Estimates for ideal, clean interfaces

surrogate r²SCAN+rVV10 predicts that Ta₂C(0001) (P3̄m1) on a Nb₆C₅(110) (C2/m) substrate has a work of separation of 4.4 J/m².